Learned estimates of DFT results for possibly hypothetical materials (not first-principles results):

ML-r2SCAN meta-GGA run on Ga2HgTe2 in No. 166 finished: electron effective mass = 0.258 mₑ
ML-r2SCAN+U+rVV10 run on SnMgKCl5 in No. 15 finished: electron effective mass = 1.25 mₑ
ML-r2SCAN+rVV10 run on Hg2Cd2Mn3Cs3I6Br11 in No. 2 finished: electron effective mass = 0.57 mₑ
ML-r2SCAN+U run on MnRbCs2O4 in No. 44 finished: electron effective mass = 7.3 mₑ